Surrogate-model predictions

α-quartz SiO2 in P3221, substitutional Ge on the Si sublattice next to an extra, interstitial Cu atom by ML-HSE06 → binding energy (positive if they attract) (between neutral defects) 1.27 eV
monoclinic HfO2, Mg_Hf-Se_O complex by ML-predicted HSE06 → binding energy (positive if they attract) (Fermi level at mid-gap) 0.82 eV
4H-SiC, Be_Si-Ni_i pair by ML-estimated HSE06 → binding energy (positive if they attract) (Be_Si(-2) + Ni_i(0) → Be_Si–Ni_i(-2)) 0.96 eV
bixbyite In2O3 in Ia-3, O_In-Li_i complex by ML-estimated HSE06 → binding energy (positive if they attract) (O_In(-1) + Li_i(+1) → O_In–Li_i(0)) 1.43 eV
alpha-Al2O3 in R-3c, Mg on Al's site next to Sn on Al's site by estimated HSE06 → complex binding energy with E_F at mid-gap 0.57 eV
C in Fd-3m, Bi on C's site next to interstitial Li by surrogate HSE06 → fixed-charge binding energy for Bi_C(+1) + Li_i(+1) → Bi_C–Li_i(+2) -0.31 eV
monoclinic ZrO2 in P21/c, nearest-neighbour configuration of F on the O sublattice and the C_Zr substitutional defect by ML-HSE06 → binding energy for all-neutral constituents 1.57 eV
wurtzite AlN, Mg on Al's site next to Sn on Al's site by ML-estimated HSE06 → binding energy with pair and constituents neutral 4.58 eV
zinc-blende GaAs in F-43m, 1NN complex of an extra H atom between lattice sites with the Hf-on-Ga substitution by surrogate HSE06 → binding energy of the pair in charge state 0 0.86 eV
wurtzite GaN, nearest-neighbor pair of interstitial N and substitutional Ba on the Ga sublattice by estimated HSE06 → energy lowering upon pairing, Ba_Ga(-1) + N_i(+1) → Ba_Ga–N_i(0) 0.86 eV
β-Ga2O3, first-neighbour pair formed by an interstitial Ga atom and Sr at a site normally held by Ga by estimated HSE06 → binding energy associated with Sr_Ga(-1) + Ga_i(+3) → Sr_Ga–Ga_i(+2) 1.67 eV
MgO in Fm-3m, gallium atom occupying a magnesium site paired with substitutional phosphorus on the magnesium sublattice by ML-HSE06 → E_B (neutral) 1.68 eV